Cs₃AlAs₂ (No. 2), substitutional Pb impurity at the Al site | ML-HSE (remark: further charges may be stable) | (+1/0) charge transition level above the VBM 0.53 eV
ordered In₀.₇₅Al₀.₂₅Sb (No. 121), substitutional Si impurity at the Al site | ML-HSE (remark: further charges may be stable) | (+1/0) charge transition level above the VBM 0.85 eV
CaGa₂Se₄ (No. 125), substitutional Li impurity at the Ca site | ML-r²SCAN+rVV10 with HSE06 band edges (remark: further charges may be stable) | (+1/0) charge transition level above the VBM 0.18 eV
SrMg2Sb2 (P-3m1), Mg on Sb's site | ML-HSE (remark: further charges may be stable) | (+1/0) charge transition level above the VBM 0.94 eV